Machine-learning estimates, not calculations

compound; symmetry; system; functional; migration barrier [eV]
3C-silicon carbide; F-43m, #216; migration of the Fe_C–V_C pair, charge state +1; estimated HSE06; 5.78
fcc iridium; Fm-3m, #225; migration of the In_Ir–V_Ir pair; ML-r²SCAN; 2.65